ML-DFT-r2SCAN predicts that Ti$_3$NbFe$_2$ (P4/mmm, #123) has an electrical resistivity at 300 K of 19 μΩ·cm.
ML-DFT-r2SCAN predicts that the interface between ScIr and CdTe(001) has an interfacial energy σ of 0.5 J m-2.
ML-DFT-HSE06 gives KNa$_3$Ga$_4$Te$_8$ (Fmmm, #69) an estimated bandgap energy of 1.4 eV.
ML-DFT-r2SCAN gives LaBi$_3$S$_6$(110) (P2$_1$/m, #11) a γ$_{surf}$ of 0.4 J m-2.
ML-r2SCAN0 predicts that BaY$_2$Mo$_4$O$_{16}$ (C2/c, #15) has a heat of formation of -2.7 eV/atom.
ML-r2SCAN+rVV10 with HSE06 band edges gives MoN(10$\bar{1}$0) [P6$_3$mc] on a BaMg$_2$As$_2$(0001) [P$\bar{3}$m1] substrate (remark: this method failed a lab check) a barrier height Φ$_{Bn}$ of 0.5 eV.
ML-r2SCANh gives Sm$_2$Bi$_4$O$_9$ (C2, #5) an electronic dielectric constant of 5.1.
ML-DFT-r2SCAN gives FrNaTeF$_6$ (P$\bar{1}$, #2) a heat of formation of -2.6 eV/atom.
ML-r2SCANh gives CuAl$_3$Te$_5$ (P1, #1) a static ε$_r$ of 9.
ML-r2SCAN+rVV10 predicts that Cu3Au(111) on LaAlO3(10−14) (rhombohedral perovskite structure) (remark: this method failed a lab check) has a work of separation of 1.0 J m-2.
ML-DFT-r2SCAN predicts that AgAsO$_3$ (C2/c, #15) has an effective mass of electrons of 0.4 m0.
ML-DFT-r2SCAN gives Y$_8$Zn$_4$In$_3$Pt (P$\bar{4}$, #81) an intraband plasma frequency of 2.5 eV.
ML-r2SCAN+rVV10 with HSE06 band edges gives CoPt(001) [P4/mmm] on an InN(0001)A [P6$_3$mc] substrate (remark: this method failed a lab check) a barrier height Φ$_{Bn}$ of -0.5 eV.
ML-r2SCAN on a learned potential's paths predicts that Mg migration by the interstitial mechanism in Mg3Te4Pd (I-4c2) (path: the easiest) has a barrier height for migration of 0.5 eV.
ML-HSE06 + spin-orbit coupling predicts that Hg0.3125Zn0.6875S0.1875Se0.8125/Al0.375Ga0.625As0.8125P0.125Sb0.0625 on Si(001) (remark: this method failed a lab check) has a conduction band lineup (Al$_{0.375}$Ga$_{0.625}$As$_{0.8125}$P$_{0.125}$Sb$_{0.0625}$ measured from Hg$_{0.3125}$Zn$_{0.6875}$S$_{0.1875}$Se$_{0.8125}$) of 0.7 eV.
ML-DFT-HSE06 predicts that Er$_{Ba}$ in Ba$_2$GaGeN (P2$_1$/m, #11) (remark: further charges may be stable; 4f levels left out) has an ε(0/+) − E$_v$ of 0.4 eV.
an ML model of the study of a defect (r2SCAN+rVV10, against HSE06's band edges, with one trapped carrier's self-interaction removed) predicts that Zr$_{Dy}$ in RbDyMgTe$_3$ (Cmcm, #63) (remark: further charges may be stable) has a defect formation energy E$_f$ (E$_F$ at midgap, most favorable chemical potentials) of 0.3 eV.
ML-DFT-r2SCAN predicts that ScMnFe$_2$(111) (P4/mmm, #123) has a workfunction of 3.7 eV.
ML-r2SCAN+rVV10 gives NiPtZn6 (Fmmm) a shear modulus G of 47 GPa.
ML-r2SCAN+rVV10 with HSE06 band edges predicts that the Bi(0001)/Si$_3$N$_4$(0001) (β-silicon nitride type) interface has a barrier height Φ$_{Bn}$ of 3.8 eV.
ML-r2SCAN+rVV10 with HSE06 band edges predicts that I-4 Ni3P(100) on Cm B4C(010) (remark: this method failed a lab check) has a barrier height Φ$_{Bn}$ of 2.4 eV.
ML-r2SCAN+rVV10 predicts that amorphous Si52B48 oxynitride with 62% N (remark: a learned potential made the glass) has an E-modulus of 135 GPa.
ML-DFT-r2SCAN predicts that K$_8$Rb$_4$Hf$_2$TiO$_{12}$ (Cm, #8) (remark: without LO-TO splitting) has a highest optical phonon frequency at Γ of 750 cm^-1.
ML-r2SCAN+U gives BaMnRh(BRh$_3$) (Pnma, #62) (remark: without LO-TO splitting) a highest optical phonon frequency at Γ of 556 cm^-1.